Formula  Symmetry  Functional  Remark  Result
Y4GaTe3  P2/c  ML-HSE06+D3  -  estimated E_gap 0.00 eV
cubic ThN (100)/ilmenite-type CaSnO3 (0001) Schottky contact  -  ML-r2SCAN+rVV10 with HSE06 band edges  this method failed a lab check  n-type SBH -0.21 eV
CuAu(101) on Al2O3(0001) (corundum structure)  -  ML-r2SCAN+rVV10  this method failed a lab check  interfacial work of separation 1.07 J/m^2
Rb2RhF5  P4/mmm  ML-r2SCAN meta-GGA  without LO-TO splitting  maximum zone-center phonon frequency (no LO-TO splitting) 559 1/cm
Na3Sr15Ge2SbSe15  P1  ML-r2SCAN+rVV10  -  G-modulus 26.3 GPa
pyrite-type CuS2 (100)/cubic RuS2 (100) Schottky contact  -  ML-r2SCAN+rVV10 with HSE06 band edges  this method failed a lab check  n-type SBH 0.55 eV
CuBe2BS4  I-4  ML-HSE06 hybrid DFT  -  estimated E_gap 3.15 eV
Sc7Se3S5  P6_3mc  ML-HSE06 hybrid DFT  -  estimated E_gap 0.00 eV